Machine-learning estimates, not calculations

* monoclinic HfO2, barium–chromium complex (Ba(Hf)–Cr(i)): ML-estimated hybrid DFT (HSE06) (remark: shallow levels aren't counted) transition level ε(2+/4+) measured down from the CBM 5.24 eV
* rutile SnO2, carbon–sodium complex (C(O)–Na(i)): ML-predicted hybrid DFT (HSE06) (remark: shallow levels aren't counted) transition level ε(3+/5+) measured down from the CBM 1.73 eV
* β-Ga2O3 in C2/m, Mo on Ga's site next to Nb on Ga's site: estimated hybrid DFT (HSE06) (remark: shallow levels aren't counted) transition level ε(3+/4+) measured down from the CBM 2.8 eV
* GaN, sulfur–vacancy complex (S(N)–V(Ga)): ML-hybrid DFT (HSE06) (remark: shallow levels aren't counted) transition level ε(2−/−) measured down from the CBM 1.31 eV
* diamond cubic Si in Fd-3m, As on Si's site next to interstitial Fe: ML-predicted hybrid DFT (HSE06) (remark: shallow levels aren't counted) transition level ε(+/2+) measured down from the CBM 0.85 eV